Surrogate-model predictions

Within estimated HSE06, the Pd_Si-N_i complex in diamond cubic Si (Fd-3m) (remark: shallow levels aren't counted) is found to have a 0/-1 level, VBM-referenced of 0.75 eV.
Substitutional F on the Ge site as a nearest neighbour of the Si-on-Ge substitution in diamond-cubic Ge (Fd-3m) was studied in estimated HSE06 (remark: shallow levels aren't counted), where its E(+2/+1) − E_VBM equals 0.09 eV.
Substitutional La on the Hf site next to In at a site normally held by Hf in monoclinic HfO2 (P21/c) was studied in ML-predicted HSE06 (remark: shallow levels aren't counted), where its (0/-2) level measured from the valence band maximum equals 1.31 eV.
Zn on Mo's site next to interstitial F in 2H-MoS2 was studied in ML-HSE06, where its binding energy of the pair in charge state 0 equals 0.6 eV.
Within ML-estimated HSE06, interstitial H next to an extra, interstitial Li atom in cubic GaAs is found to have a Fermi-level-dependent binding energy at mid-gap of 0.34 eV.
Within estimated r2SCAN, the +1 state of Ni_i in GaP (F-43m) (zinc-blende) is found to have an activation energy for migration of 0.39 eV.
C at a site normally held by O adjacent to a single Co interstitial in fluorite CeO2 was studied in surrogate HSE06 (remark: shallow levels aren't counted), where its transition level below conduction band (+3/+2) equals 1.46 eV.
Interstitial Ni diffusion in InP (F-43m) (zinc-blende, charge +2) was studied in ML-HSE06, where its migration barrier equals 0.96 eV.
C on O's site next to interstitial Mn in litharge-type SnO was studied in ML-HSE06, where its binding energy, neutral complex from neutral partners equals 0.88 eV.
Within surrogate HSE06, Si at a Cd site paired with a missing Te atom in cubic CdTe (remark: shallow levels aren't counted) is found to have a +2/0 charge-state transition energy above the VBM of 1.14 eV.
Within ML-predicted HSE06, P on Ga's site next to Si on Ga's site in β-Ga2O3 is found to have a binding energy of the complex formed via P_Ga(+2) + Si_Ga(+1) → P_Ga–Si_Ga(+3) of -0.48 eV.
Interstitial Ti [+4] in GaN (wurtzite) was studied in estimated r2SCAN, where its diffusion barrier equals 1.82 eV.